# Predictions of a model fitted to DFT for real and hypothetical materials (not first-principles results)

| formula | functional | remark | ideal work of separation [J/m^2] |
|---|---|---|---|
| NbP(001) (I41md)/PbS(100) (Fm-3m) interface | ML-r²SCAN+rVV10 | this method failed a lab check | 2.65 |
| ScPt(110) (Pm-3m)/B6As(10-11) (R-3m) interface | ML-r²SCAN+rVV10 | this method failed a lab check | 3.07 |
| PbZrO3(011) (Pbam)/Ag(110) (Fm-3m) interface, fit 2 | ML-r²SCAN+rVV10 | this method failed a lab check | 1.01 |
| ZrH2(112) (I4/mmm)/La2O2Se(01-11) (P-3m1) interface | ML-r²SCAN+rVV10 | this method failed a lab check | 1.15 |
| In(110) (I4/mmm)/KMgF3(100) (Pm-3m) interface | ML-r²SCAN+rVV10 | this method failed a lab check | 0.30 |
| SrGa4O7(100) (C2/c)/ZnF2(100) (P42/mnm) interface | ML-r²SCAN+rVV10 | this method failed a lab check | 1.62 |
| Ag3PO4(100) (P-43n)/TaN(100) (Fm-3m) interface | ML-r²SCAN+rVV10 | this method failed a lab check | 2.50 |
| Pm-3n Nb3Pt(100) on F-43m TmNiSb(100) | ML-r²SCAN+rVV10 | this method failed a lab check | 3.18 |
| Al(111) (Fm-3m)/SrWO4(112) (I41/a) interface | ML-r²SCAN+rVV10 | this method failed a lab check | 0.65 |
| LiBr(100) (Fm-3m)/NaH(100) (Fm-3m) interface | ML-r²SCAN+rVV10 | this method failed a lab check | 0.27 |
| P63/mmc Ti3AlC2(0001) on P-4m2 Ga2AsP(112) [zincblende (110)] | ML-r²SCAN+rVV10 | this method failed a lab check | 3.17 |
| TiSb2(101) (I4/mcm)/Ca2Sn(100) (Pnma) interface | ML-r²SCAN+rVV10 | this method failed a lab check | 1.25 |
| ScGe(001) (Cmcm)/NbRh3(110) (Pm-3m) interface | ML-r²SCAN+rVV10 | this method failed a lab check | 4.05 |
| P-3m1 Sb2Te(0001) on P63/mmc Re(0001) | ML-r²SCAN+rVV10 | this method failed a lab check | 1.80 |
| Na(100) (Im-3m)/BaTiO3(11-20) (R3m) interface | ML-r²SCAN+rVV10 | this method failed a lab check | 0.88 |
| CuS2(100) (Pa-3)/WC(10-10) (P-6m2) interface | ML-r²SCAN+rVV10 | this method failed a lab check | 1.38 |
| AlGaAs2(001) (P-4m2) [zincblende (100)]/Ga2AsP(100) (P-4m2) [zincblende (110)] interface, fit 3 | ML-r²SCAN+rVV10 | this method failed a lab check | 1.07 |
| Lu2Si2O7(110) (C2/m)/ZnS(110) (F-43m) interface | ML-r²SCAN+rVV10 | this method failed a lab check | 0.69 |
| Ca4Sb2O(001) (I4/mmm)/LaCuO2(01-12) (R-3m) interface | ML-r²SCAN+rVV10 | this method failed a lab check | 0.82 |
| I4/m Zr5Te4(110) on P42/nmc HgI2(001) | ML-r²SCAN+rVV10 | this method failed a lab check | 0.53 |
| CaSnO3(01-12) (R-3)/PdS(001) (P42/m) interface | ML-r²SCAN+rVV10 | this method failed a lab check | 1.03 |
| LiF(100) (Fm-3m)/V2AlC(0001) (P63/mmc) interface | ML-r²SCAN+rVV10 | this method failed a lab check | 0.77 |
| BaSnF6(10-10) (R-3)/Pr2O3(0001) (P-3m1) interface | ML-r²SCAN+rVV10 | this method failed a lab check | 0.78 |
| BaBr2(100) (Pnma)/GaAs(111)A (F-43m) interface, fit 2 | ML-r²SCAN+rVV10 | this method failed a lab check | 0.50 |
| TaB2(10-11) (P6/mmm)/Si(110) (Fd-3m) interface | ML-r²SCAN+rVV10 | this method failed a lab check | 2.31 |
| P63/mmc Os(0001) on P-3m1 Nd2O2S(0001) | ML-r²SCAN+rVV10 | this method failed a lab check | 1.46 |
| ZnSnAs2(110) (I-42d)/CaO(100) (Fm-3m) interface | ML-r²SCAN+rVV10 | this method failed a lab check | 0.50 |
| Li(110) (Im-3m)/CaS(100) (Fm-3m) interface | ML-r²SCAN+rVV10 | this method failed a lab check | 0.56 |
| I4/mmm Ca4As2O(001) on Fm-3m ZrN(100) | ML-r²SCAN+rVV10 | this method failed a lab check | 0.98 |
| In(001) (I4/mmm)/Co2Si(100) (Pnma) interface | ML-r²SCAN+rVV10 | this method failed a lab check | 3.19 |
| MgMoN2(10-10) (P63/mmc)/CuAlO2(11-20) (R-3m) interface | ML-r²SCAN+rVV10 | this method failed a lab check | 1.38 |
| MgBr2(0001) (P-3m1)/SrPd5(10-10) (P6/mmm) interface | ML-r²SCAN+rVV10 | this method failed a lab check | 0.54 |